ML-r²SCAN predicts that In<sub>2</sub>GaSiAu<sub>2</sub> (space group P4/n, #85) has a D(E<sub>F</sub>) with spin-orbit interaction of 0.326 per eV per atom.